ML estimates for real and hypothetical materials.

When FrRu₂P₂ in I4/mmm is calculated with ML-r2SCAN meta-GGA, the plasma energy is 3.32 eV.